In place of calculations or measurements, all entries below give a machine-learned model's estimate of what the named method would yield. Some random noise has been added.

Within ML-estimated r2SCAN, the interfacial segregation energy (energy at the preferred interface site, taking the semiconductor interior as zero) for a single Sc interstitial at the junction of amorphous Ti0.8B0.2O1.63N0.18 and SiGe(001) (remark: an idealized interface; a learned potential made the glass) comes to about -4.9 eV.
Method: ML-estimated r2SCAN; property: interface segregation energy (referenced to the dopant inside the semiconductor, negative if the best interface site attracts it); structure: the Ti3Cu4 (relaxed from COD 1525233)/Si(110) interface with an interstitial Li atom (remark: an idealized interface); value: -1.06 eV.
The ML-estimated r2SCAN interfacial work of separation for the Ru(0001)/PbO(001) (litharge structure) junction incorporating O at a dose of 3.2e14 cm^-2 (remark: not checked against measurements) is 0.32 J/m².
The ML-estimated r2SCAN+rVV10 functional places the work of separation (relaxed separated slabs minus the joined interface, per unit area, with the impurity on its preferred side) for IrSi(011) (MnP structure) coated with Au(001), with H impurities at 9.4e14 cm⁻² at the boundary (remark: this method has passed no lab check, and failed one on pairs that react) at 1.4 J/m².
For a complex of substitutional Hf on the Zn site and a single F atom replacing Te at nearest-neighbour separation in zinc-blende ZnTe, ML-estimated HSE06 gives the binding energy (neutral pair relative to its separate neutral parts, positive if bound) as 1.0 eV.
We report the ML-estimated HSE06 attachment energy (one extra neutral interstitial joining a neutral cluster, positive if bound) for Si (Fd-3m) containing Na at an interstitial site attached to a cluster of three Se substituted next to a vacancy as about 2.2 eV.
Question: For the Al3Sc(111)/anti-CdI2-type Ta2C(0001) stack with a sheet density of 5.5e14 H atoms per cm² between the layers (remark: this method has passed no lab check, and failed one on pairs that react), what is the interfacial work of separation in ML-estimated r2SCAN+rVV10? Answer: 3.08 J/m².
Evaluating the defect binding energy (pair and separate parts all uncharged, positive means bound) for substitutional Zr on the Ge site and substitutional Mg on the Si site on neighbouring sites in SiGe, ordered as zinc blende (the real alloy is random) with ML-estimated HSE06 gives about 2.00 eV.
